Mg3VBr8 [R-3m]; ML-r2SCAN+U+rVV10; electron band mass: 2.3 m0
Tl3Bi2SbTe6 [C2/m]; ML-r2SCAN+rVV10; electron band mass: 0.14 m0
Cs2Zn(N3)4 [Pca21]; ML-r²SCAN; electron band mass: 5 m0
KPtVO4 [P42/mnm]; ML-r2SCAN+rVV10; electron band mass: 4 m0